Surrogate-model predictions

BaSiN2(010) (Cmce)/SrN2O6(110) (Pa-3) interface / ML-predicted r2SCAN+rVV10 / W_sep 0.5 J/m2
P-3m1 CaMg2Sb2(0001) on Fm-3m Li2Se(111) / ML-predicted r2SCAN+rVV10 / W_sep 0.4 J/m2
P-3m1 TiSe2(0001) on I4/mmm Ba2PbO4(112) / ML-predicted r2SCAN+rVV10 (remark: this method failed a lab check: work of separation) / W_sep 0.4 J/m2
Pm-3m Ca3PN(100) on Fm-3m Mg2Si(110) / ML-predicted r2SCAN+rVV10 / W_sep 1.2 J/m2
BaAg2(112) (Imma)/Cu(111) (Fm-3m) interface / ML-predicted r2SCAN+rVV10 / W_sep 2 J/m2
Zr2Si(001) (I4/mcm)/InBi(001) (P4/nmm) interface / ML-predicted r2SCAN+rVV10 / W_sep 2.4 J/m2
Ni3S2(10-11) (R32)/CaAl4O7(100) (C2/c) interface / ML-predicted r2SCAN+rVV10 (remark: this method failed a lab check: work of separation) / W_sep 0.5 J/m2
Os(10-11) (P63/mmc)/RbSmSe2(10-11) (R-3m) interface / ML-predicted r2SCAN+rVV10 (remark: this method failed a lab check: work of separation) / W_sep 1.4 J/m2
Pnma Ca3SiO(100) on P3221 SiO2(10-11) / ML-predicted r2SCAN+rVV10 / W_sep 2.3 J/m2
Gd2BiO2(001) (I4/mmm)/TiO(20-1) (C2/m) interface / ML-predicted r2SCAN+rVV10 / W_sep 2.5 J/m2
Nb3Al2C(110) (P4132)/Ta5Ge3(110) (I4/mcm) interface / ML-predicted r2SCAN+rVV10 / W_sep 4.4 J/m2
R-3c LaCuO3(10-14) on P63/mmc Co(0001) / ML-predicted r2SCAN+rVV10 / W_sep 2.9 J/m2
Fd-3m LaRh2(110) on Fm-3m HoS(100) / ML-predicted r2SCAN+rVV10 / W_sep 2.2 J/m2
film of Y(0001) on MgO(110) / ML-predicted r2SCAN+rVV10 (remark: this method failed a lab check: a work of adhesion's change between two substrates) / W_sep 2.3 J/m2
Pm-3m PrMg(100) on P63/mmc Ru(10-10) / ML-predicted r2SCAN+rVV10 / W_sep 3.8 J/m2
film of Hf(0001) on NaTaO3(010) / ML-predicted r2SCAN+rVV10 (remark: this method failed a lab check: a work of adhesion's change between two substrates) / W_sep 1.4 J/m2
NbO(110) (Pm-3m)/C(100) (Fd-3m) interface / ML-predicted r2SCAN+rVV10 (remark: this method failed a lab check: work of separation) / W_sep 3.1 J/m2
PtCoO2(01-12) (R-3m)/PdP2O6(010) (Pmna) interface / ML-predicted r2SCAN+rVV10 (remark: this method failed a lab check: work of separation) / W_sep 0.8 J/m2
TaGe2(10-11) (P6222)/Sb2Te3(0001) (R-3m) interface / ML-predicted r2SCAN+rVV10 (remark: this method failed a lab check: work of separation) / W_sep 1 J/m2
P63/mmc Os(0001) on P-62m Pd2Si(10-10) / ML-predicted r2SCAN+rVV10 / W_sep 4.1 J/m2
CsCl(110) (Pm-3m)/AuBr(001) (P42/ncm) interface / ML-predicted r2SCAN+rVV10 / W_sep 0.2 J/m2
KCl(100) (Fm-3m)/ZnRh2O4(100) (Fd-3m) interface / ML-predicted r2SCAN+rVV10 / W_sep 1 J/m2
ScSb(100) (Fm-3m)/Pd3Sn(111) (Pm-3m) interface / ML-predicted r2SCAN+rVV10 / W_sep 1.8 J/m2
PtTe2(0001) (P-3m1)/CuAl2(110) (I4/mcm) interface / ML-predicted r2SCAN+rVV10 / W_sep 0.9 J/m2